Cu3Au(111) on TiC(110) (rock salt structure) / ML-r2SCAN+rVV10 (remark: this method failed a lab check) / interfacial work of separation 3.31 J/m^2
Ir(001) on KCl(110) (rock salt structure) / ML-r2SCAN+rVV10 with HSE06 band edges / Schottky barrier height for electrons 2.92 eV
TbOH (space group P4/nmm, No. 129), native O interstitial, optimal growth conditions for forming the defect / ML-r2SCAN with HSE06 band edges (remark: further charges may be stable) / defect formation enthalpy with the Fermi energy at midgap 1.95 eV
Rh4GeS8 (space group I-43m) / ML-DFT (r2SCAN) (remark: without LO-TO splitting) / ω_max(Γ) 410 cm^-1